Neural-network predictions for materials that may not exist:

formula  space group  case  theory  remark  formation energy for E$_F$ in the middle of the band gap [eV]
CdPSbSn  No. 9  $\mathrm{Sn_{Cd}}$ center, in the growth that favours it most  ML-r2SCAN+rVV10 with HSE06 band edges  further charges may be stable  0.69